Task: estimate the ML-r2SCAN with HSE06's shift result for amorphous Fe69Zr31 oxide (remark: a learned potential made the glass; this method failed a lab check).
Answer: predicted Tauc bandgap Eg 4.05 eV

Q: What does ML-r2SCAN with HSE06's shift give for amorphous HfO2-Ga2O3 (molar ratio 87.6:12.4) (remark: a learned potential made the glass; this method failed a lab check)?
A: The predicted Tauc bandgap Eg is 5.30 eV.

Task: estimate the ML-r2SCAN with HSE06's shift result for amorphous Zr0.59Mg0.41ON0.39 (remark: a learned potential made the glass; this method failed a lab check).
Answer: predicted Tauc bandgap Eg 3.60 eV

Q: What does ML-r2SCAN with HSE06's shift give for amorphous SiO2-Ga2O3-La2O3 (molar ratio 63.9:21.1:15) (remark: a learned potential made the glass; this method failed a lab check)?
A: The predicted Tauc bandgap Eg is 5.81 eV.

Q: What does ML-r2SCAN with HSE06's shift give for amorphous HfO2-Al2O3-SiO2 (molar ratio 65.1:18.3:16.6) (remark: a learned potential made the glass; this method failed a lab check)?
A: The predicted Tauc bandgap Eg is 5.76 eV.

Task: estimate the ML-r2SCAN with HSE06's shift result for amorphous SiO2-GeO2-Al2O3 (molar ratio 86.2:11.3:2.6) (remark: a learned potential made the glass; this method failed a lab check).
Answer: predicted Tauc bandgap Eg 6.33 eV

Q: What does ML-r2SCAN with HSE06's shift give for amorphous Se38As33Zn29 (remark: a learned potential made the glass; this method failed a lab check)?
A: The predicted Tauc bandgap Eg is 1.52 eV.

Task: estimate the ML-r2SCAN with HSE06's shift result for amorphous Ge76Sr17P7 oxide (remark: a learned potential made the glass; this method failed a lab check).
Answer: predicted Tauc bandgap Eg 4.61 eV

Task: estimate the ML-r2SCAN with HSE06's shift result for amorphous Si60Al20Zr10Ba10 oxide (remark: a learned potential made the glass; this method failed a lab check).
Answer: predicted Tauc bandgap Eg 5.98 eV

Q: What does ML-r2SCAN with HSE06's shift give for amorphous Si40B33Al22Ta5 oxide (remark: a learned potential made the glass; this method failed a lab check)?
A: The predicted Tauc bandgap Eg is 6.07 eV.

Q: What does ML-r2SCAN with HSE06's shift give for amorphous S44Ge25Te18Al13 (remark: a learned potential made the glass; this method failed a lab check)?
A: The predicted Tauc bandgap Eg is 1.23 eV.

Task: estimate the ML-r2SCAN with HSE06's shift result for amorphous Se76As19Ge5 (remark: a learned potential made the glass; this method failed a lab check).
Answer: predicted Tauc bandgap Eg 1.59 eV

Q: What does ML-r2SCAN with HSE06's shift give for amorphous As19Ge17Se64 (remark: a learned potential made the glass; this method failed a lab check)?
A: The predicted Tauc bandgap Eg is 1.71 eV.

Task: estimate the ML-r2SCAN with HSE06's shift result for amorphous HfO2-BaO (molar ratio 64:36) (remark: a learned potential made the glass; this method failed a lab check).
Answer: predicted Tauc bandgap Eg 5.38 eV

Q: What does ML-r2SCAN with HSE06's shift give for amorphous La2O3-Sc2O3-Al2O3 (39 mol% Sc2O3 and 6 mol% Al2O3, balance La2O3) (remark: a learned potential made the glass; this method failed a lab check)?
A: The predicted Tauc bandgap Eg is 5.22 eV.

Task: estimate the ML-r2SCAN with HSE06's shift result for amorphous La0.62Y0.38O0.98N0.35 (remark: a learned potential made the glass; this method failed a lab check).
Answer: predicted Tauc bandgap Eg 3.01 eV

Task: estimate the ML-r2SCAN with HSE06's shift result for amorphous Sb56S19Ga14Se11 (remark: a learned potential made the glass; this method failed a lab check).
Answer: predicted Tauc bandgap Eg 0.41 eV

Task: estimate the ML-r2SCAN with HSE06's shift result for amorphous PbO-Al2O3-SrO-TiO2 (molar ratio 62.6:11.7:15.6:10.1) (remark: a learned potential made the glass; this method failed a lab check).
Answer: predicted Tauc bandgap Eg 2.98 eV

Task: estimate the ML-r2SCAN with HSE06's shift result for amorphous Se38Zr37S16Sn9 (remark: a learned potential made the glass; this method failed a lab check).
Answer: predicted Tauc bandgap Eg 1.92 eV

Q: What does ML-r2SCAN with HSE06's shift give for amorphous Ni61Sr39 oxide (remark: a learned potential made the glass; this method failed a lab check)?
A: The predicted Tauc bandgap Eg is 3.74 eV.

Task: estimate the ML-r2SCAN with HSE06's shift result for amorphous BaO-Al2O3-TiO2 (molar ratio 65.8:24.2:9.9) (remark: a learned potential made the glass; this method failed a lab check).
Answer: predicted Tauc bandgap Eg 4.77 eV

Task: estimate the ML-r2SCAN with HSE06's shift result for amorphous Ge50Se34Pb8Ag8 (remark: a learned potential made the glass; this method failed a lab check).
Answer: predicted Tauc bandgap Eg 0.42 eV

Task: estimate the ML-r2SCAN with HSE06's shift result for amorphous Al14Ta69Se17 (remark: a learned potential made the glass; this method failed a lab check).
Answer: predicted Tauc bandgap Eg 2.73 eV

Q: What does ML-r2SCAN with HSE06's shift give for amorphous Si0.55Al0.25Y0.2O1.18N0.39 (remark: a learned potential made the glass; this method failed a lab check)?
A: The predicted Tauc bandgap Eg is 5.16 eV.